| Compound | Space group | Theory | Bulk resistivity at room temperature [micro-ohm cm] |
|---|---|---|---|
| orthorhombic Pt$_2$Ni$_3$Ga$_3$Be$_5$Sc$_3$ | Pmm2 | ML-PBEsol+SOC | 29.7 |
| monoclinic MoInO$_3$ | Cm | ML-DFT-r2SCAN | 58 |
| PaAc3Te2 | Immm | ML-DFT-r2SCAN | 55 |
| monoclinic BiZrHf$_3$ | Pm | ML-DFT-r2SCAN | 82 |
| monoclinic Cu$_3$Co$_4$MnEr$_4$ | Cc | ML-DFT-r2SCAN | 78 |
| orthorhombic BiRuLa$_3$ | Pnma | ML-DFT-r2SCAN | 233 |
| PrPt3Ga7 | R-3c | ML-DFT-r2SCAN | 30.2 |
| Ca3La3Os2 | I4/mcm | ML-DFT-PBEsol | 101 |
| monoclinic BaCa$_6$Ti$_4$B$_6$Au$_3$ | C2 | ML-DFT-r2SCAN | 74 |
| hexagonal Ra$_2$Bi$_5$SbPt$_4$ | P$\bar{6}$m2 | ML-DFT-r2SCAN | 58 |
| cubic zirconium carbide | Fm$\bar{3}$m | ML-DFT-r2SCAN | 18.1 |
| tetragonal InGa$_5$As | P4/mmm | ML-DFT-r2SCAN | 18.4 |
| trigonal Sn$_4$La | P3m1 | ML-DFT-PBEsol | 49 |
| Zr2GeSi2 | Immm | ML-DFT-r2SCAN | 21.2 |
| rhombohedral Mo$_2$Ti$_3$ScC$_6$ | R$\bar{3}$m | ML-DFT-r2SCAN | 97 |
| monoclinic Sn$_3$Al$_4$La$_3$ | C2/m | ML-DFT-PBEsol | 45.6 |
| Ca4Ga6Sn2Rh5 | P4/mmm | ML-DFT-r2SCAN | 38.4 |
| orthorhombic TbCeGe$_2$H$_4$Ir$_2$ | Cmmm | ML-DFT-r2SCAN | 46.2 |
| orthorhombic La$_4$PSe$_3$ | Cmmm | ML-DFT-r2SCAN | 26.0 |
| AcNi2Si2 | C2/c | ML-DFT-r2SCAN | 45.7 |
| SrPt3Zn2 | P6/mmm | ML-PBEsol+SOC | 14.3 |
| cubic Zn$_8$Ni$_3$Co | Pm$\bar{3}$m | ML-DFT-r2SCAN | 10.3 |
| orthorhombic Au$_2$Y$_7$S$_2$ | Imm2 | ML-DFT-r2SCAN | 119 |
| hexagonal AlMg$_8$Ba$_4$Si$_4$P$_3$ | P$\bar{6}$m2 | ML-DFT-PBEsol | 73 |
| trigonal InFe$_3$Si$_7$Pt$_2$ | P3 | ML-DFT-r2SCAN | 66 |
| cubic CoSnLu$_3$ | Pm$\bar{3}$m | ML-PBEsol+SOC | 47 |
| CrNiGe | Pnma | ML-DFT-r2SCAN | 55 |
| HfTa5Nb6 | Immm | ML-DFT-r2SCAN | 32.1 |
| orthorhombic Nb$_2$BeBaB$_4$C$_7$ | Imma | ML-DFT-r2SCAN | 33.0 |
| Nb3Co5 | Cmmm | ML-PBEsol+SOC | 66 |
| cubic BeTa | Pm$\bar{3}$m | ML-DFT-r2SCAN | 18.2 |
| Sc3Ti4N8 | R-3m | ML-PBEsol+SOC | 46.3 |